Y<sub>2</sub>HfZn<sub>3</sub> intermetallic (space group P4/mmm, tetragonal) | ML-r2SCAN meta-GGA | cohesive energy E<sub>c</sub> 3.48 eV per atom
stibiocolumbite (NbSbO<sub>4</sub>), interstitial H | ML-DD-RSH-CAM (remark: further charges may be stable) | (0/−1) level's depth below the conduction band minimum 0.56 eV
thallium calcium selenide (Tl<sub>2</sub>CaSe<sub>2</sub>) (space group Ibam, orthorhombic), Tl monovacancy | ML-r²SCAN with HSE06 band edges (remark: further charges may be stable) | (+1/0) level's depth below the conduction band minimum 1.48 eV
ErIrGa intermetallic (space group Pnma, orthorhombic) | ML-r2SCAN meta-GGA | Im(ε) at 633 nm 17.1
La<sub>2</sub>Ag<sub>4</sub>Ga<sub>3</sub>Sn intermetallic (space group P-4m2, tetragonal) | ML-r2SCAN meta-GGA | energy of the lowest-lying plasmon 11.9 eV
AgCaSc<sub>2</sub>Al<sub>4</sub>O<sub>12</sub> (space group P1, triclinic) | ML-r²SCAN+U shifted to the HSE06 gap | ideal solar conversion efficiency of a 0.5 micron thick PV cell without phonon-assisted absorption 25.6 %
Zr–Si–H glass (15 at.% Zr, 53 at.% Si and 32 at.% H, density 1.970 g/cm³) | ML-r²SCAN+rVV10 (remark: a learned potential made the glass; the potential biases the coordination) | mean coordination number (MCN) 4.5
Al<sub>0.875</sub>Ga<sub>0.125</sub>As<sub>0.875</sub>P<sub>0.125</sub>/In<sub>0.4375</sub>Al<sub>0.375</sub>Ga<sub>0.1875</sub>P, strained to AlP (001) | ML-HSE06+SOC | estimated band gap of Al<sub>0.875</sub>Ga<sub>0.125</sub>As<sub>0.875</sub>P<sub>0.125</sub> 1.69 eV
Co<sub>6</sub>Ni<sub>5</sub>Ir intermetallic (space group Cmmm, orthorhombic) | ML-r2SCAN meta-GGA | Fermi-level density of states 0.75 per eV per atom
EuPdI<sub>3</sub>F<sub>4</sub> (space group P-1, triclinic) | ML-r2SCAN meta-GGA | intensity of the strongest IR band 678 km/mol
PdNi<sub>2</sub>Al<sub>2</sub> intermetallic (space group C2/m, monoclinic) | ML-r2SCAN meta-GGA | reflectance R(λ<sub>dip</sub>) 39.7 %
strontium zinc ruthenium oxide (Sr<sub>2</sub>ZnRu<sub>2</sub>O<sub>6</sub>) (space group Cc, monoclinic), at 300 K | ML-r²SCAN+U | lattice thermal conductivity along the c axis 2.24 W/(m K)